## Cs8V6O19 (I4/m)
ML-r2SCAN results
Poisson ratio: 0.31

## LaIr₄B₄ (#86)
ML-r2SCAN results
bulk modulus under hydrostatic loading: 239 GPa